Estimates, from a fitted model

# ML-estimated total thermal conductivity [W m⁻¹ K⁻¹]; ML-estimated volume per atom V₀ [Å³/atom]; ML-estimated formation enthalpy [eV atom⁻¹]
Ag3P | 26.3 17.5 0.03
CClP | 4.07 24 0.25
AuI3 | 0.71 38 -0.06
Zn0.99Be0.01Se | 10.7 23 -0.86
AlF2.7I0.3 | 5.0 13.9 -3.59
Na2ZrSeO6 | 2.87 11.8 -2.16
SeI4 | 0.62 40 0.03
NdPtSb | 2.11 24 -1.25
Ti3As4S16 | 1.67 22 -0.62
Zr0.9Hf0.1S2 | 5.9 23 -1.77
Ca0.9072Mg0.984Mn0.003Zn0.1008Fe0.005C2O6 | 5.1 10.5 -2.36
Mg0.7Be0.3Se | 3.98 23 -1.31
Ag3MnP7 | 1.56 17.9 -0.17
BeAl1.97Cr0.03O4 | 26.8 8.2 -3.41
NaPd9N5 | 8.8 12.6 0.05
Zr0.9Y0.1O1.926 | 2.93 11.6 -3.80